A fitted model's guesses for known or invented materials (not first-principles results):

formula  space group  functional  hole mass [m_e]
BaV₁₀O₁₅  Cmce, orthorhombic  ML-r²SCAN+U  11.1